Estimates, from a fitted model

Each compound, then its ML-estimated formation enthalpy per atom [eV/atom]
B0.672Tm0.288Te: -0.52
CdH3Rb: -0.13
BiEu: -1.06
Ce3O10TaY: -3.70
YSb2: -0.86
CoHf2: -0.35
Eu5Mo2N7: -1.24
Ga2Nb: -0.32